Machine-learning estimates, not calculations

Formula, Symmetry, Case, Method, Result
orthorhombic YF3, -, interstitial Sn atoms [+2], estimated r2SCAN, migration enthalpy 1.44 eV
CdTe, F-43m, "migration of interstitial Sb, zinc-blende, charge +1", surrogate r2SCAN, migration barrier 0.57 eV
TiO2, I41/amd, "interstitial Pd atom, q = 0, anatase", estimated HSE06, energy barrier for diffusion (excluding formation) 0.93 eV
"hafnon, HfSiO4", -, N(i) in charge state -1, surrogate HSE06, migration barrier 1.28 eV
GaP, -, "Be_Ga with a neighbouring V_Ga in charge state -4, zinc-blende", ML-r2SCAN, rate-limiting migration barrier 2.07 eV
zinc-blende ZnS, -, Zn-site W with an adjacent Zn vacancy [-1], ML-predicted r2SCAN, migration barrier 1.92 eV
ZnTe, -, "Sn in interstitial configuration [0], zinc-blende", estimated r2SCAN, hopping barrier for long-range diffusion 0.66 eV
GaN, P63mc, "interstitial Te atom, q = +2, wurtzite", estimated HSE06, long-range migration barrier 1.26 eV
hexagonal La2O3, -, interstitial C [0], ML-estimated HSE06, long-range migration barrier 1.78 eV
GaSb, F-43m, "Sn in interstitial configuration, q = +2, zinc-blende", estimated HSE06, energy barrier for diffusion (excluding formation) 1.22 eV
4H-SiC, -, Li_Si–V_Si pair with charge -2, ML-estimated HSE06, migration barrier 3.67 eV
BeO, -, "interstitial Cr in charge state +1, wurtzite", ML-predicted HSE06, kinetic barrier to long-range diffusion 1.06 eV
AlAs, -, "C_As bound to a nearest-neighbour As vacancy [+2], zinc-blende", estimated r2SCAN, kinetic barrier to long-range diffusion 2.28 eV
HfO2, P21/c, "N migration by the vacancy mechanism, monoclinic, on O's site, paired with a vacancy of O, charge -1", surrogate r2SCAN, migration enthalpy 3.06 eV
rock-salt TiC, -, Sn_C bound to a nearest-neighbour C vacancy, ML-r2SCAN, kinetic barrier to long-range diffusion 5.82 eV
AlN, P63mc, "interstitial Ar atoms in the 0 charge state, wurtzite", ML-estimated r2SCAN, rate-limiting migration barrier 0.98 eV
Al2O3, -, "interstitial Sc atoms in charge state +3, θ-phase", ML-estimated r2SCAN, kinetic barrier to long-range diffusion 1.12 eV
ZrSiO4, I41/amd, "interstitial S atom in charge state 0, zircon-type", ML-estimated r2SCAN, diffusion barrier 0.5 eV
InP, F-43m, "K_i [+1], zinc-blende", estimated r2SCAN, energy barrier for diffusion (excluding formation) 1.19 eV
Ga2O3, -, "Ga-site Cd with an adjacent Ga vacancy [-4], β-phase", ML-estimated HSE06, migration barrier 2.04 eV
Cu, -, "Hf_Cu bound to a nearest-neighbour Cu vacancy, fcc", estimated r2SCAN, migration barrier 0.88 eV
WS2, P63/mmc, "Sn atom at an interstitial site with charge +2, bulk 2H", ML-predicted r2SCAN, long-range migration barrier 1.44 eV
ZrO2, P42/nmc, "Co(i)(+3), tetragonal", estimated HSE06, migration enthalpy 2.59 eV
InGaAs2, -, "+1 state of diffusing Al interstitials, ordered zinc-blende", ML-r2SCAN, migration barrier 0.93 eV